Output of a DFT surrogate for possibly hypothetical materials (not calculations)

| Formula | Space group | Method | Result |
|---|---|---|---|
| K2CsGe2NH4F20 | #1 | ML-r2SCAN | estimated bandgap 4.39 eV |
| ScAg2TlF6 | #148 | ML-r2SCAN | electron band mass 0.76 m₀ |
| MnCa5O6 | #12 | ML-r2SCAN | static relative permittivity 19.7 |
| Sn6Ni11MnSr3 | #82 | ML-r2SCAN | formation enthalpy -0.25 eV/atom |